amorphous Al35As35Ta30 oxide
functional: ML-HSE06
remark: a learned potential made the glass
predicted band gap E_g including band-tail states: 4.81 eV

amorphous Si-La-O (cation ratio Si:La = 63:37)
functional: ML-r2SCAN
remark: a learned potential made the glass
predicted band gap E_g including band-tail states: 4.56 eV

amorphous Si56Mg44 oxynitride with 40% N
functional: ML-HSE06
remark: a learned potential made the glass
predicted band gap E_g including band-tail states: 4.10 eV

amorphous germanium-silicon-antimony-sulfur (15 at.% Ge, 25 at.% Si, 16 at.% Sb and 44 at.% S)
functional: ML-HSE06
remark: a learned potential made the glass
predicted gap without tail states: 2.08 eV